compound; method; remark; work of separation W_sep [J/m^2]
cubic LaN (100)/trigonal BaSb2O6 (10-12) interface; ML-r2SCAN+rVV10; this method failed a lab check; 1.39